Estimates for ideal, clean interfaces

estimated r2SCAN+rVV10 gives the TiIr3(111) [Pm-3m]/La2O2Se(0001) [P-3m1] interface (remark: this method failed a lab check: work of separation) a work of separation W_sep of 1.55 J m⁻².
estimated r2SCAN+rVV10 gives the CdCl2(0001) [R-3m]/Li2O(111) [Fm-3m] interface a work of separation W_sep of 0.22 J m⁻².
estimated r2SCAN+rVV10 predicts that the Hf2Si(211) [I4/mcm]/Li(110) [Im-3m] interface has a work of separation W_sep of 1.88 J m⁻².
estimated r2SCAN+rVV10 gives the CoGa(111) [Pm-3m]/AuSn(10-10) [P63/mmc] interface a work of separation W_sep of 2.65 J m⁻².
estimated r2SCAN+rVV10 predicts that Pm-3m KZnF3(110) on F-43m GaP(110) has a work of separation W_sep of 0.94 J m⁻².
estimated r2SCAN+rVV10 predicts that the Ti3B4(001) [Immm]/TaAs(001) [I41md] interface has a work of separation W_sep of 3.68 J m⁻².
estimated r2SCAN+rVV10 predicts that Pbcn Mo2C(111) on P212121 Ag2GeO3(001) (remark: this method failed a lab check: work of separation) has a work of separation W_sep of 3.1 J m⁻².
estimated r2SCAN+rVV10 gives Al-terminated AlB2(0001) covered by Rh(001) (remark: this method has passed no lab check, and failed one on pairs that react) a work of separation W_sep of 5.87 J m⁻².
estimated r2SCAN+rVV10 predicts that Ca(111) on MgF2(110) (rutile structure) (remark: this method failed a lab check: a work of adhesion's change between two substrates) has a work of separation W_sep of 0.7 J m⁻².
estimated r2SCAN+rVV10 predicts that the ScSe(100) [Fm-3m]/RbGeI3(100) [Pm-3m] interface (remark: this method failed a lab check: work of separation) has a work of separation W_sep of 0.4 J m⁻².
estimated r2SCAN+rVV10 predicts that the LaRh2(111) [Fd-3m]/GaN(10-10) [P63mc] interface (remark: this method failed a lab check: work of separation) has a work of separation W_sep of 2.25 J m⁻².
estimated r2SCAN+rVV10 gives P2/c ScNbO4(110) on Cc Cu2GeS3(010) a work of separation W_sep of 0.9 J m⁻².